These calculated values have been blurred a little, so none is exact

Calculations on one Si atom in an interstitial position and one Sb atom in place of a host Si atom on neighbouring sites in silicon with approximate HSE06 yield a complex binding energy with E_F at the valence band's top of -0.82 eV.

Calculations on the 1NN complex of a single F atom replacing O with La substituting for Al in α-Al2O3 with approximate HSE06 yield a reaction energy gain for F_O(+1) + La_Al(+1) → F_O–La_Al(+2) of 0.2 eV.

Calculations on Mg on Hf's site next to Ti on Hf's site in polar orthorhombic HfO2 with approximate HSE06 (remark: Mg_Hf–Ti_Hf(-4) may not be converged) yield an energy gain upon Mg_Hf(-2) + Ti_Hf(-2) → Mg_Hf–Ti_Hf(-4) of -0.62 eV.

With approximate HSE06, we obtain for a single Zr atom replacing Al next to a single Al vacancy in wurtzite AlN [P63mc] (remark: v_Al can rearrange into a lower defect) a binding energy (positive if they attract) (Zr_Al(+1) + v_Al(-2) → Zr_Al–v_Al(-1)) of 1.75 eV.